Surrogate-model predictions

α-quartz SiO2, one F atom in an interstitial position directly beside K occupying one Si site
functional: ML-HSE06
neutral binding energy: 2.99 eV

HfO2 [Pca21], N occupying one O site next to N at a site normally held by O
functional: estimated HSE06
charge-neutral pair binding energy: 1.35 eV

Hf0.5Zr0.5O2 in hafnia's polar orthorhombic form, with Hf and Zr in alternate (001) planes, Ca occupying one Hf site and substitutional Mg on the Zr site side by side
functional: ML-HSE06
fixed-charge binding energy for Ca_Hf(0) + Mg_Zr(0) → Ca_Hf–Mg_Zr(0): 1.3 eV

corundum (Al2O3), nearest-neighbor pair of a Mn_i interstitial and an extra, interstitial Cu atom
functional: ML-HSE06
energy lowering upon pairing, Cu_i(-1) + Mn_i(0) → Cu_i–Mn_i(-1): 1.24 eV

m-ZrO2, niobium at a zirconium site paired with interstitial lithium
functional: ML-predicted HSE06
complex binding energy with E_F at mid-gap: -0.05 eV

4H-SiC, Cl_C-W_Si complex
functional: ML-HSE06
binding energy with pair and constituents neutral: 1.67 eV